Y5Sn3/Ga2AsSb(001) contact
functional: ML-r2SCAN
specific interfacial energy: -0.9 J/m2

C16H12Br2N4O in Fdd2
functional: ML-r2SCAN+rVV10
G: 5 GPa

amorphous Zr0.86Sr0.08Ti0.06O1.92
functional: ML-r2SCAN with HSE06's shift
remark: a learned potential made the glass; this method failed a lab check
estimated optical gap E_opt from Tauc extrapolation: 4.8 eV

amorphous Sn58Sc25Ta9Ga8 oxide
functional: ML-r2SCAN with HSE06's shift
remark: a learned potential made the glass; this method failed a lab check
estimated optical gap E_opt from Tauc extrapolation: 3.4 eV